1. β-Al1.5In0.25Lu0.25O3/β-AlIn0.5Ga0.5O3 on β-Ga2O3(010): an ML model of a dielectric-dependent hybrid with spin–orbit coupling (remark: this method failed a lab check) valence band discontinuity ΔE_v (positive if higher in β-Al1.5In0.25Lu0.25O3) -0.05 eV
2. CaHfO3/K0.5Na0.5Ta0.5Nb0.5O3 on KTaO3(001): an ML model of a dielectric-dependent hybrid with spin–orbit coupling (remark: this method failed a lab check) valence band discontinuity ΔE_v (positive if higher in CaHfO3) -0.37 eV